Machine-learning estimates for materials that may not exist.

Calculations on Zn6Ga2In [P-1] with ML-r²SCAN yield an interband ε2 at 2 eV of 27.4.

With ML-r²SCAN, we obtain for Sr4Pt3 [R-3c] an interband ε2 at 2 eV of 10.1.

With ML-r²SCAN, we obtain for Sc6Rh7As16 [Fm-3m] an interband ε2 at 2 eV of 20.3.

Calculations on Sr3Ag3Ge11Pt9 [Immm] with ML-r²SCAN yield an interband ε2 at 2 eV of 17.9.

With ML-r²SCAN, we obtain for Zr3SnC [Cmcm] an interband ε2 at 2 eV of 15.3.

With ML-r²SCAN, we obtain for PtCu6Zn2 [C2/m] an interband ε2 at 2 eV of 8.8.

Calculations on FeCu2Al7 [P4/mnc] with ML-r²SCAN yield an interband ε2 at 2 eV of 34.8.

Calculations on ScIr2Al [Fm-3m] with ML-r²SCAN yield an interband ε2 at 2 eV of 20.8.

Calculations on La3Ni16B6Ir3Pt8 [P6/mmm] with ML-r²SCAN yield an interband ε2 at 2 eV of 22.1.

With ML-r²SCAN, we obtain for SrIrMg2 [R-3m] an interband ε2 at 2 eV of 14.3.

Calculations on Y4FeIn12 [Im-3m] with ML-r²SCAN yield an interband ε2 at 2 eV of 25.7.

With ML-r²SCAN, we obtain for Ca4AlSn3 [Pmm2] an interband ε2 at 2 eV of 15.8.

Calculations on Ca2Sn7 [R-3m] with ML-r²SCAN yield an interband ε2 at 2 eV of 22.6.

Calculations on Zn4Au3Ga2 [C2/m] with ML-r²SCAN yield an interband ε2 at 2 eV of 18.7.

Calculations on Ca6In [R-3] with ML-r²SCAN yield an interband ε2 at 2 eV of 5.92.

Calculations on WCrAl2 [P4mm] with ML-r²SCAN yield an interband ε2 at 2 eV of 23.2.